Surrogate-model predictions

According to ML-estimated DFT-HSE06, Fe migration by the interstitial mechanism in Y3Al5O12 [Ia-3d] (garnet, charge 0) has a migration barrier of 0.59 eV.
At the ML-DFT-HSE06 level, the O-C pair (O_F–C_F) in cubic calcium fluoride [Fm-3m] shows a binding energy E_b ((C_F-O_F) (q = -1) formed from C_F (q = 0) + O_F (q = -1), isolated defects minus complex) of 0.95 eV.
At the ML-DFT-HSE06 level, the N-K pair (N_O–K_Hf) in monoclinic hafnium oxide (remark: shallow levels aren't counted) shows a charge-state transition level (+4/+3) referenced to the VBM of 0.85 eV.
According to ML-DFT-r2SCAN, the La–vacancy pair moving on the Zn sublattice in zinc-blende ZnSe [F-43m] (singly negative) has a migration barrier of 1.83 eV.
At the ML-DFT-r2SCAN level, migration of the W interstitial in rhombohedral yttrium oxyfluoride [R-3m] (doubly positive) shows a migration barrier of 1.88 eV.
According to ML-DFT-HSE06, S on C's site next to interstitial N in C [Fd-3m] has a binding energy E_b ((S_C-N_i) (q = 0) formed from S_C (q = +1) + N_i (q = -1), isolated defects minus complex) of 3.22 eV.
At the surrogate DFT-r2SCAN level, C migration by the interstitial mechanism in Al2O3 [R-3c] (corundum, charge +2) shows a migration barrier of 2.98 eV.
According to ML-estimated DFT-HSE06, the Ni-vacancy pair (Ni_i–V_In) in zinc-blende indium phosphide (remark: shallow levels aren't counted) has a charge-state transition level (+1/0) referenced to the VBM of 0.16 eV.
According to ML-DFT-HSE06, the Ta-Sc pair (Ta_Zn–Sc_In) in monoclinic IGZO [P2/m] (compositionally ordered alloy) has a binding energy E_b ((Sc_In-Ta_Zn) (q = +2) formed from Sc_In (q = 0) + Ta_Zn (q = +2), isolated defects minus complex) of 0.13 eV.
At the estimated DFT-HSE06 level, the Fe-As pair (Fe_Zr–As_Zr) in baddeleyite (zirconia) shows a binding energy E_b (neutral defects, isolated defects minus complex) of 2.53 eV.
At the ML-DFT-HSE06 level, the Sn-Sc pair (Sn_Si–Sc_Si) in 4H-silicon carbide (remark: shallow levels aren't counted) shows a charge-state transition level (0/−1) referenced to the VBM of 0.53 eV.
According to ML-predicted DFT-HSE06, the Lu-C pair (Lu_W–C_S) in 2H-tungsten disulfide [P6_3/mmc] has a binding energy E_b ((C_S-Lu_W) (q = -1) formed from C_S (q = 0) + Lu_W (q = -1), isolated defects minus complex) of 0.29 eV.
At the surrogate DFT-HSE06 level, the Sc-S pair (Sc_Mg–S_O) in rock-salt magnesium oxide (remark: shallow levels aren't counted) shows a charge-state transition level (0/−1) referenced to the VBM of 6.31 eV.
At the ML-estimated DFT-HSE06 level, the Li-vacancy pair (Li_i–V_Ga) in beta-gallium oxide shows a binding energy E_b (neutral defects, isolated defects minus complex) of 4.49 eV.
According to estimated DFT-HSE06, the Sn-As pair (Sn_Ge–As_Ge) in zinc-blende SiGe (compositionally ordered alloy) has a binding energy E_b ((As_Ge-Sn_Ge) (q = +1) formed from As_Ge (q = +1) + Sn_Ge (q = 0), isolated defects minus complex) of 0.02 eV.
According to estimated DFT-r2SCAN, Co migration by the interstitial mechanism in YF3 [Pnma] (orthorhombic, charge +2) has a migration barrier of 1.73 eV.
At the ML-estimated DFT-HSE06 level, the Hf-Hf pair (Hf_La–Hf_La) in hexagonal lanthanum oxide (remark: shallow levels aren't counted) shows a charge-state transition level (−1/−2) referenced to the VBM of 4.98 eV.
At the ML-predicted DFT-r2SCAN level, Ge migration by the interstitial mechanism in Sc2O3 [Ia-3] (bixbyite, charge +4) shows a migration barrier of 1.99 eV.
At the estimated DFT-HSE06 level, the N-In pair (N_i–In_Zr) in monoclinic HZO [Pc] (compositionally ordered alloy) (remark: shallow levels aren't counted) shows a charge-state transition level (−2/−4) under the CBM of 0.04 eV.
According to ML-estimated DFT-HSE06, the P-Br pair (P_Si–Br_O) in alpha-quartz silica has a binding energy E_b (E_F at the VBM, isolated defects minus complex) of -1.15 eV.
According to ML-predicted DFT-HSE06, the H-Ga pair (H_i–Ga_O) in rhombohedral lanthanum aluminate [R-3c] has a binding energy E_b ((Ga_O-H_i) (q = +4) formed from Ga_O (q = +3) + H_i (q = +1), isolated defects minus complex) of -0.04 eV.
At the estimated DFT-r2SCAN level, the Au–vacancy pair moving on the C sublattice in rock-salt titanium carbide [Fm-3m] shows a migration barrier of 4.58 eV.
At the ML-DFT-HSE06 level, the Fe-Cl pair (Fe_Mo–Cl_S) in 2H-molybdenum disulfide shows a binding energy E_b ((Cl_S-Fe_Mo) (q = +1) formed from Cl_S (q = +1) + Fe_Mo (q = 0), isolated defects minus complex) of 0.11 eV.
According to surrogate DFT-r2SCAN, migration of the As interstitial in wurtzite beryllium oxide [P6_3mc] (triply positive) has a migration barrier of 2.08 eV.